Formula  Symmetry  Functional  DOS effective mass md* of the conduction band [m0]
Fr₂PtH₆  No. 225  ML-r2SCAN meta-GGA  1.73